Rough figures, taken from calculations and perturbed at random

* crystalline InGaZnO4, with Ga and Zn ordered in rows, Al on Zn's site next to a vacancy of O: approximate HSE06 binding energy of the complex formed via Al_Zn(+1) + v_O(+2) → Al_Zn–v_O(+3) -0.85 eV
* c-Si, Au on Si's site next to interstitial O: approximate HSE06 0/-1 level relative to the VBM 1.09 eV
* zinc-blende GaAs, tin substituting for gallium beside sulfur substituting for arsenic: approximate HSE06 association energy for S_As(+1) + Sn_Ga(+1) + 2 e⁻ → S_As–Sn_Ga(0) 0.16 eV
* 3C-SiC, nearest-neighbor pair of substitutional B on the Si sublattice and B replacing a C atom: approximate HSE06 thermodynamic charge transition level (-1/-2) from the valence band 1.81 eV
* bixbyite In2O3 (Ia-3), Hf_In-N_O pair: approximate HSE06 +2/+1 level relative to the VBM 1.4 eV
* BN (P63/mmc), tin migration by the interstitial mechanism, hexagonal, charge 0, unpaired electrons: 2: approximate r2SCAN long-range migration barrier (within the (0 0 1) plane) 0.24 eV
* α-Al2O3, Ca_Al-H_i pair: approximate HSE06 pair binding energy (Ca_Al(-1) + H_i(+1) → Ca_Al–H_i(0)) 1.01 eV
* bixbyite Sc2O3, F_O substitutional defect in the first coordination shell of a single F atom replacing O: approximate HSE06 binding energy (positive if they attract) (F_O(0) + F_O(0) → F_O–F_O(0)) 0.29 eV
* BeO (P63mc), +1 state of Au in interstitial configuration, wurtzite: approximate r2SCAN migration barrier (within the (0 0 1) plane) 0.79 eV
* monoclinic HfO2, Nb at a site normally held by Hf and an empty O lattice site on neighbouring sites: approximate HSE06 pair binding energy (Nb_Hf(-1) + v_O(-2) → Nb_Hf–v_O(-3)) 0.81 eV
* baddeleyite (ZrO2), Ca occupying one Zr site next to the H_i defect: approximate HSE06 energy of the -1/-3 transition above the valence band top 4.34 eV
* zinc-blende GaSb (F-43m), V_Ga-H_i complex: approximate HSE06 pair binding energy (v_Ga(-2) + H_i(+1) → v_Ga–H_i(-1)) 1.1 eV
* zincite (ZnO), substitutional Ag on the Zn site paired with Cl substituting for O at nearest-neighbour distance: approximate HSE06 binding energy for all-neutral constituents 2.09 eV
* zinc-blende ZnS, vacancy-mediated Cd_Zn (V_Zn partner) with charge -2: approximate HSE06 long-range migration barrier (in all three dimensions) 1.31 eV
* α-quartz SiO2 (P3221), C on the O site paired with a Cu_i interstitial: approximate HSE06 (remark: C_O–Cu_i(+3) may not be converged; the host may rearrange around C_O–Cu_i(+3)) thermodynamic +3/+2 level above the valence band 0.06 eV
* hexagonal La2O3, fluorine in place of one oxygen atom paired with germanium in place of one lanthanum atom: approximate HSE06 energy gain upon F_O(+1) + Ge_La(-1) → F_O–Ge_La(0) 0.04 eV
* cubic Y2O3 (Ia-3), Si on the Y sublattice immediately neighbouring interstitial H: approximate HSE06 binding energy (positive if they attract) (Si_Y(+1) + H_i(+1) → Si_Y–H_i(+2)) 0.38 eV
* Hf0.5Zr0.5O2 in hafnia's polar orthorhombic form, with Hf and Zr in alternate (001) planes, vacancy left by a missing Hf atom adjacent to W on the Hf sublattice: approximate HSE06 (remark: W_Hf–v_Hf(-4) may not be converged; W_Hf–v_Hf can rearrange into a lower defect; v_Hf can rearrange into a lower defect; a level of W_Hf–v_Hf may be missing) complex binding energy, W_Hf(0) + v_Hf(-4) → W_Hf–v_Hf(-4) -0.03 eV
* TiO2, Cl_O with a neighbouring V_O, q = +3, anatase: approximate r2SCAN (remark: The r2SCAN search in 96 sites also met a path whose top is at only about 1.5 eV) energy barrier for diffusion (excluding formation) (in all three dimensions) 2.01 eV
* β-Si3N4, interstitial O atom immediately neighbouring the P_Si substitutional defect: approximate HSE06 fixed-charge binding energy (q = 0) 1.06 eV
* wurtzite GaN, Ni on interstitial sites, q = 0: approximate HSE06 kinetic barrier to long-range diffusion (within the (0 0 1) plane) 0.77 eV
* wurtzite AlN (P63mc), Li in place of one Al atom paired with O substituting for N: approximate HSE06 equilibrium binding energy at mid-gap 2.29 eV
* β-Ga2O3, complex of substitutional fluorine on the oxygen sublattice and lithium substituting for gallium: approximate HSE06 defect-pair binding energy for F_O(+1) + Li_Ga(+1) → F_O–Li_Ga(+2) 0.04 eV
* bulk 2H-MoS2, nearest-neighbor pair of a S vacancy and P on the S site: approximate HSE06 (remark: P_S–v_S(-2) has its parts in two layers) transition level above valence band (-1/-2) 0.65 eV
* SnO2 (P42/mnm), He interstitial in the 0 charge state, rutile: approximate r2SCAN kinetic barrier to long-range diffusion (along [0 0 1]) 0.41 eV
* Ge-I, As on Ge's site next to B on Ge's site: approximate HSE06 binding energy for As_Ge(+1) + B_Ge(-1) → As_Ge–B_Ge(0) 0 eV
* cubic CdTe, P_Te substitutional defect with Ag on the Cd sublattice as its nearest neighbour: approximate HSE06 (remark: the host may rearrange around Ag_Cd–P_Te(0); the host may rearrange around P_Te(+1)) charge-conserving binding energy for Ag_Cd(-1) + P_Te(+1) → Ag_Cd–P_Te(0) 0.59 eV
* SiGe, ordered as zinc blende (the real alloy is random), nearest-neighbour pair of the Si monovacancy and one As atom in place of a host Si atom: approximate HSE06 (remark: As_Si–v_Si(0) can rearrange into a lower defect) binding energy (positive if they attract) (between neutral defects) 1.66 eV
* zinc-blende InP, Mg on In's site next to N on P's site: approximate HSE06 binding energy (positive if they attract) (Mg_In(-1) + N_P(0) → Mg_In–N_P(-1)) 0.39 eV
* cubic diamond (C), complex of a Mg atom occupying a C site and O replacing a C atom: approximate HSE06 transition level for 0/-1 relative to the VBM 2.57 eV
* rhombohedral YOF, mobile interstitial Hf with charge +2, unpaired electrons: 2: approximate r2SCAN (remark: If the spin changes on the way, to 0 unpaired electrons, the barrier in r2SCAN could be as low as 3.91 eV) rate-limiting migration barrier (within the (0 0 1) plane) 4.14 eV
* bulk 2H-WS2, vacancy left by a missing S atom directly beside Ta occupying one W site: approximate HSE06 binding energy (positive if they attract) (Ta_W(-1) + v_S(0) → Ta_W–v_S(-1)) -0.02 eV